Source of all values: a machine-learned model estimating the named method's output, not calculations or measurements. Some random noise has been added.

This section concerns the Ru(0001)/O-ended delafossite-type PdCoO2(0001) stack with 6.3 atoms of Cl per square nanometre between the layers (remark: not checked against measurements), whose relaxed work of separation (cost per unit area of detaching the film, with the impurity on the more favourable face) in ML-r2SCAN is about 0.37 J/m².
For the impurity-modified work of separation of the Au(111)/NbC(110) (rock salt structure) boundary decorated with C at an areal density of 10.1 nm^-2 (remark: this method has passed no lab check, and failed one on pairs that react), ML-r2SCAN+rVV10 yields 1.5 J/m².
The relaxed work of separation (cost per unit area of detaching the film, with the impurity on the more favourable face) for Ag(111) on WB(112) (α-MoB structure) with 10.4 atoms/nm² of Ti trapped beneath the film (remark: not checked against measurements), according to ML-r2SCAN, is about 2.58 J/m2.
Using ML-HSE06, we find that the pair binding strength (energy by which the neutral pair lies below its separate neutral constituents) for As substituting for Sc in the first coordination shell of the Nb_Sc substitutional defect in bixbyite Sc2O3 is about 1.46 eV.
